Formula, Space group, Functional, Remark, Maximum zone-center phonon frequency (no LO-TO splitting) [cm-1]
Ba2Rh, I4/mcm, ML-r2SCAN, without LO-TO splitting, 129
ThSe3, P21/m, ML-r2SCAN+rVV10, without LO-TO splitting, 281
Zn7In4CuAg4S16, P-1, ML-r2SCAN+rVV10, without LO-TO splitting, 347
FrTaO3, P42/mmc, ML-r2SCAN, without LO-TO splitting, 759
AlGaP2, P3m1, ML-r2SCANh, without LO-TO splitting, 436
ZnBaS2, Pnma, ML-r2SCAN+rVV10, without LO-TO splitting, 379
Ca2Ba2P2O, I4/mmm, ML-r2SCAN+rVV10, without LO-TO splitting, 360
Nb4AgRbP2Se20, P1, ML-HSEsol, without LO-TO splitting, 459
CoGaCrO4, P4122, ML-r2SCAN+U, without LO-TO splitting, 702
CrZnBaF7, P21/c, ML-r2SCAN+U, without LO-TO splitting, 606
MnBa3Te4, P-43m, ML-r2SCAN+rVV10, without LO-TO splitting, 154
CoLa3O6, Cmc21, ML-r2SCAN, without LO-TO splitting, 613
ULi4S5, I4/m, ML-r2SCAN, without LO-TO splitting, 387
Rh3Fe2InS8, R3m, ML-r2SCAN, without LO-TO splitting, 378
ZrCu4Gd4La4SiO20, P-1, ML-r2SCAN+U, without LO-TO splitting, 850
ZnSrGeO4, P63, ML-r2SCAN+rVV10, without LO-TO splitting, 822
SnZnBaSe4, Ama2, ML-r2SCAN, without LO-TO splitting, 261
Fr2LiAmBr6, Fm-3m, ML-r2SCAN+rVV10, without LO-TO splitting, 220
SnTiGeO6, P-31c, ML-r2SCAN, without LO-TO splitting, 762
W3Hf3Na4K2N12, P63/m, ML-r2SCAN, without LO-TO splitting, 979
MgNdNiTaS6, P21, ML-r2SCAN+U, without LO-TO splitting, 408
Pt2RaS4, P21/m, ML-r2SCAN+rVV10, without LO-TO splitting, 460
UCr2K2Te6, C2/m, ML-r2SCAN, without LO-TO splitting, 211
Ag2Ra4O7, P21/c, ML-r2SCAN+U, without LO-TO splitting, 575